# Predictions of a model fitted to DFT for possibly hypothetical materials

1. junction between KTaO3 and LaScO3 grown on PbTiSe3(001): an ML model of a dielectric-dependent hybrid + spin-orbit coupling (remark: this method failed a lab check) hole barrier from the first layer into the second -0.21 eV